# A fitted model's guesses for real and hypothetical materials (not calculations)

* monolayer Bi2Te3/Fe(100): ML-r2SCAN+rVV10 unrelaxed interfacial cleavage energy 2.60 J m⁻²